Estimates, from a fitted model

Columns: ML-estimated lattice thermal conductivity [W/(m K)]; ML-estimated Debye characteristic temperature [kelvin]
GeBi₃AsSe₇ | 0.56 183
Na₂HgSnTe₄ (sodium mercury tin telluride) | 0.33 132
CaSb₂Hg₂ | 0.8 158
CdSn₂GeTe₄ (#121) | 0.62 168
CoTeAl₂ | 5.5 345
Al3Ru | 4.5 485
SrSbSe | 1.2 210
NiSb2Te | 2.6 217
intermetallic YbCu₄Pt | 3.5 273
Tb₂Si₇Pt₁₂ | 2.0 268